| Formula | Symmetry | Case | Theory | Remark | Result |
|---|---|---|---|---|---|
| Mg2ICl3 | R-3m | Cl_i center, growth conditions giving the lowest defect formation energy | ML-r2SCAN+rVV10 with HSE06 band edges | further charges may be stable | formation energy for EF in the middle of the band gap 2.90 eV |
| Si19Te8 | R3c | Al_Si center | an ML model of the study of a defect (r2SCAN, against HSE06's band edges) | further charges may be stable | defect formation energy (DFE) with EF at the center of the band gap, under defect-favoring growth conditions 0.65 eV |
| ScBO3 | R-3c | N on O's site, in the growth that favours it most | ML-r2SCAN with HSE06 band edges | further charges may be stable | formation energy for EF in the middle of the band gap 2.35 eV |
| Rb3InSb2 | Ibam | H_i center | an ML model of the study of a defect (r2SCAN+rVV10, against HSE06's band edges) | further charges may be stable | defect formation energy (DFE) with EF at the center of the band gap, under defect-favoring growth conditions 1.16 eV |
| Cs5Nb2S4Cl9 | Immm | Se_Cl center, growth conditions giving the lowest defect formation energy | ML-r2SCAN+rVV10 with HSE06 band edges | further charges may be stable | formation energy for EF in the middle of the band gap 0.92 eV |
| TlPt2Se3 | P-3m1 | P on Se's site, in the growth that favours it most | ML-r2SCAN with HSE06 band edges | further charges may be stable | formation energy for EF in the middle of the band gap 0.86 eV |
| CuInSnSe4 | I-4 | Cd_i center | an ML model of the study of a defect (r2SCAN, against HSE06's band edges) | further charges may be stable | defect formation energy (DFE) with EF at the center of the band gap, under defect-favoring growth conditions 1.29 eV |
| BaY2Si2O7F2 | P-1 | Mg_Y center, growth conditions giving the lowest defect formation energy | ML-r2SCAN with HSE06 band edges | further charges may be stable | formation energy for EF in the middle of the band gap 0.09 eV |
| HgGa4Sb4S | R3m | Ga on Hg's site, in the growth that favours it most | ML-r2SCAN+rVV10 with HSE06 band edges | further charges may be stable | formation energy for EF in the middle of the band gap 0.41 eV |
| BaMg2Bi2 | P-3m1 | Al on Mg's site, in the growth that favours it most | ML-r2SCAN+rVV10 with HSE06 band edges | further charges may be stable | formation energy for EF in the middle of the band gap 0.45 eV |
| InS | Pnnm | B_S center, growth conditions giving the lowest defect formation energy | ML-r2SCAN with HSE06 band edges | further charges may be stable | formation energy for EF in the middle of the band gap 2.89 eV |
| Ca2Ge2As3P | C2 | As_P center, growth conditions giving the lowest defect formation energy | ML-r2SCAN with HSE06 band edges | further charges may be stable | formation energy for EF in the middle of the band gap 0.02 eV |